- P63/mmc Hf2S(10-12) on I4/mmm Ba4As2O(001): ML-r2SCAN+rVV10 with HSE06 band edges (remark: this method failed a lab check) Schottky barrier Φn -0.12 eV
- cubic LuS(100)/cubic C(111) stack: ML-r2SCAN+rVV10 with HSE06 band edges (remark: this method failed a lab check) Schottky barrier Φn 4.22 eV
- hexagonal Zr5Si3(0001)/rhombohedral In5Cl9(01-12) stack, coincidence cell 2: ML-r2SCAN+rVV10 with HSE06 band edges (remark: this method failed a lab check) Schottky barrier Φn 0.87 eV
- B2 YAg(100)/orthorhombic SrCO3(001) stack: ML-r2SCAN+rVV10 with HSE06 band edges (remark: this method failed a lab check) Schottky barrier Φn 0.65 eV